# A fitted model's guesses for materials that may not exist (not first-principles results)

With ML-r2SCAN+rVV10, we obtain for NaMgTe [P63/mmc] an imaginary part of the relative permittivity at 633 nm of 2.8.